# Machine-learning estimates for materials that may not exist (not simulated directly)

crystal  functional  V_CPD [eV]
orthorhombic Ti6Ge5(110) deposited on trigonal Sb2Te(0001)  ML-r2SCAN+rVV10  0.13
Cmcm HfSi2(010) on P4/mmm CuAu(001)  ML-r2SCAN+rVV10  0.21
hexagonal Pt2B(0001) deposited on cubic VN(100)  ML-r2SCAN+rVV10  1.65
CsCl-type YbIn(111) deposited on bcc W(110), fit 2  ML-r2SCAN+rVV10  -1.19
hexagonal Pt2Ge(10-11) deposited on orthorhombic CrB(010)  ML-r2SCAN+rVV10  0.87
monoclinic CuAl(001) deposited on delafossite PtCoO2(0001)  ML-r2SCAN+rVV10  -1.00
cubic CoSi2(111) deposited on η′-Cu6Sn5(110)  ML-r2SCAN+rVV10  0.84
bcc Nb(111) deposited on tetragonal Fe2B(001)  ML-r2SCAN+rVV10  -1.69
Pm-3m ErMg(100) on Pa-3 PdAs2(111)  ML-r2SCAN+rVV10  -1.76
I4/mmm NbGa3(001) on Pm-3m FeNi3(111)  ML-r2SCAN+rVV10  -0.62
cubic NdSe(100) deposited on bcc Li(100)  ML-r2SCAN+rVV10  -0.48
cubic HfC(100) deposited on fcc Cu(111), fit 3  ML-r2SCAN+rVV10  -0.75
orthorhombic LaRh(010) deposited on C15 YPt2(111)  ML-r2SCAN+rVV10  -1.53
rhombohedral As(0001) deposited on cubic Ir(111)  ML-r2SCAN+rVV10  -1.22
C2/m Nb2Se(001) on Pbcn V2C(110)  ML-r2SCAN+rVV10  0.02
hexagonal WC(10-11) deposited on L21 Co2FeAl(110)  ML-r2SCAN+rVV10  -0.63
hexagonal LaCu2(10-11) deposited on tetragonal MnPd(101)  ML-r2SCAN+rVV10  -1.56
tetragonal TiAl3(112) deposited on Cr2ThC(0001) (P63/mmc)  ML-r2SCAN+rVV10  0.02
tetragonal CuAl2(110) deposited on Hf5B3(0001) (P63/mcm)  ML-r2SCAN+rVV10  0.26
orthorhombic AuSn4(010) deposited on monoclinic TaSe3(001)  ML-r2SCAN+rVV10  -1.23
hexagonal Ti2AlC(0001) deposited on fcc Au(111)  ML-r2SCAN+rVV10  -0.42
cubic Sc3InN(100) deposited on cubic NiAl(110)  ML-r2SCAN+rVV10  -1.52
monoclinic NbAs2(20-1) deposited on cubic Ir(100)  ML-r2SCAN+rVV10  -0.58
P42/mnm CrO2(100) on Fm-3m Cu(110), fit 3  ML-r2SCAN+rVV10  1.99
tetragonal FePt(100) deposited on antiperovskite Ti3InN(100)  ML-r2SCAN+rVV10  1.00
α2-Ti3Al(0001) deposited on fcc Cu(111), fit 2  ML-r2SCAN+rVV10  -0.56
orthorhombic Pd3Te2(021) deposited on cubic Yb(100)  ML-r2SCAN+rVV10  2.22
orthorhombic PtSi(011) deposited on cubic YB12(110)  ML-r2SCAN+rVV10  0.06
tetragonal Ta3B2(100) deposited on cubic ScAs(100)  ML-r2SCAN+rVV10  -0.32
hexagonal NiAs(10-10) deposited on fluorite-type NiSi2(111)  ML-r2SCAN+rVV10  0.42
rhombohedral Sb(0001) deposited on 1T-PtTe2(0001)  ML-r2SCAN+rVV10  -0.26
rock-salt PaN(111) deposited on cubic PrB6(111)  ML-r2SCAN+rVV10  -0.53